Learned estimates of DFT results for known or invented materials

[ML-HSE06 with spin–orbit coupling] In0.3125Ga0.6875P/Al0.25Ga0.75As0.5P0.5 on InP(001) (remark: this method failed a lab check): conduction band offset (Al0.25Ga0.75As0.5P0.5 relative to In0.3125Ga0.6875P) = 0.02 eV
[ML-RPBE] KTe8Pd8(010) slab (space group P-1, triclinic): ΔE_CH3* (RPBE) = 1.12 eV
[ML-r2SCAN+rVV10] amorphous germanium-tellurium-selenium-sulfur (24 at.% Ge, 42 at.% Te, 7 at.% Se and 27 at.% S) (remark: a learned potential made the glass): formation energy E_f = -0.09 eV atom⁻¹
[ML-r2SCAN+rVV10 with HSE06 band edges] P-3m1 SrZn2As2(0001) on Immm LiC(101): valence band offset (SrZn2As2 relative to LiC) = 3.30 eV
[ML-r2SCANh] Cd5Te2Pd2S4O9 (space group P-1, triclinic): estimated VBM–CBM gap = 2.27 eV
[ML-HSE06 hybrid DFT] CuBeSi3As5 (space group P1, triclinic): electronic contribution to the dielectric constant = 11.2
[ML-r2SCAN+U] strontium pyrotantalate (Sr2Ta2O7) (space group Fd-3m, cubic) (remark: without LO-TO splitting): top zone-centre optical mode = 895 cm^-1
[ML-HSE06 hybrid DFT] YAuSnTe3 (space group P21/m): electronic contribution to the dielectric constant = 13.6
[ML-HSE06 hybrid DFT] ScAlTeO6 (space group P42nm): estimated VBM–CBM gap = 4.35 eV
[ML-r2SCAN+rVV10 with HSE06 band edges] RbPrSe2(10-11) on SnO(001), coincidence cell 2 (remark: 4f levels left out): valence band offset (RbPrSe2 relative to SnO) = -1.02 eV
[ML-r2SCAN meta-GGA] Y6Ag2N (space group P21/c, monoclinic): unscreened plasma frequency = 1.51 eV
[ML-r2SCAN meta-GGA] NiTa2N3 (space group P63/mcm): compression modulus = 306 GPa
[ML-r2SCAN+rVV10 with HSE06 band edges] LaNi2(110)/CdO(100) interface, coincidence cell 2 (remark: this method failed a lab check): Φ_Bn = -1.02 eV
[an ML model of a learned potential] amorphous gallium-silicon-arsenic-antimony (17 at.% Ga, 11 at.% Si, 24 at.% As and 48 at.% Sb): ρ_mass = 5.23 g/cc
[ML-r2SCAN on a learned potential's paths] Si3B (space group P-4m2, tetragonal), migration of the Si vacancy, path: the easiest: migration energy barrier = 0.82 eV
[ML-r2SCAN+rVV10 with HSE06 band edges] Cc Cu2GeS3(010) on Pm-3m BaZrO3(110): valence band offset (Cu2GeS3 relative to BaZrO3) = 2.82 eV